| formula | space group | case | theory | κL along c [W/m-K] |
|---|---|---|---|---|
| monoclinic BiGe2NaO6 | C2/c | at 300 K | ML-r2SCAN+U | 2.28 |
| HgGa2Te4 | I-4 | at 300 K | ML-r2SCAN+rVV10 | 2.05 |
| orthorhombic Al2Ca2O5 | Pmna | at 300 K | ML-r²SCAN | 4.8 |
| hexagonal Ga6O14Sr5 | P63/mcm | at 300 K | ML-r²SCAN | 1.66 |
| monoclinic ISe | C2/m | at 300 K | ML-r2SCAN+rVV10 | 0.67 |
| Rb2NaGaAs2 | Ibam | at 300 K | ML-r2SCAN+rVV10 | 2.22 |
| beta-B4MnO7 | - | at 300 K | ML-r2SCAN+U | 28.0 |
| trigonal Li2P2S6Zr | P-3 | at 300 K | ML-r2SCAN+rVV10 | 0.69 |